Machine-learning estimates for materials that may not exist (not simulated directly).

When Ag1 F7 Rh1 (Pnma) is calculated with ML-DFT (r2SCAN), the rigidity modulus is 10.8 GPa.
We ran ML-DFT (r2SCAN) on the (010) surface plane of Cd1 Ge1 Rb2 (Cmcm) and found that its surface energy is 0.19 J m-2.